Machine-learning estimates for materials that may not exist (not first-principles results)

Rb2B2S5 (space group P-1) | ML-r²SCAN | dE_g/dP -43 meV/GPa
ScSCN (space group R3m) | ML-r²SCAN | dE_g/dP -32 meV/GPa
La2SiO2S3 (space group Pnma) | ML-r²SCAN | dE_g/dP -3 meV/GPa
YMn2O4 (space group I4_1/a) | ML-r²SCAN | dE_g/dP -1 meV/GPa
BaSrMgS2O2 (space group Cmce) | ML-r²SCAN | dE_g/dP 7 meV/GPa
PtBPO5 (space group P3_121) | ML-r²SCAN | dE_g/dP 9 meV/GPa
Li3La4CuH18C22O8 (space group P-1) | ML-r²SCAN+rVV10 | dE_g/dP -21 meV/GPa
Ba2ZnTiS5 (space group Cmc2_1) | ML-r²SCAN+rVV10 | dE_g/dP -37 meV/GPa
SrAl2Se4 (space group Cc) | ML-r²SCAN | dE_g/dP 16 meV/GPa
CaMn2F10 (space group C2) | ML-r²SCAN+U | dE_g/dP 14 meV/GPa
BaIn2Te4 (space group Pmm2) | ML-r²SCAN+rVV10 | dE_g/dP -46 meV/GPa
CsCrTe2 (space group R3m) | ML-r²SCAN+rVV10 | dE_g/dP 17 meV/GPa